These calculated values have been blurred a little, so none is exact

With approximate HSE06, we obtain for substitutional S on the O site as a nearest neighbour of W at a site normally held by Hf in monoclinic HfO2 (remark: S_O–W_Hf(+8) may not be converged; the host may rearrange around S_O–W_Hf(+8); the host may rearrange around S_O(+6); S_O(+6) may not be converged; a level of S_O–W_Hf may be missing) a binding energy (positive if they attract) (S_O(+6) + W_Hf(+2) → S_O–W_Hf(+8)) of -1.86 eV.